# Output of a DFT surrogate for materials that may not exist (not simulated directly)

crystal	space group	case	functional	ionization potential [eV]
monoclinic AlGaRhAuSe4	P21, No. 4	(11-2) face	ML-r²SCAN	5.54
orthorhombic Al2Ga3Sb3As2	Imm2, No. 44	(100) face	ML-r2SCAN+rVV10	5.01
orthorhombic SrCu2Se2	Pnma, No. 62	(010) face	ML-r2SCAN+rVV10	4.05
monoclinic Ga2TeSe2	Cc, No. 9	(010) face	ML-r2SCAN+rVV10	5.52